Properties predicted by machine learning for materials that may not exist (not calculations).

WBaO₄-II was studied in ML-r²SCAN, where its estimated band gap E_g equals 4.15 eV.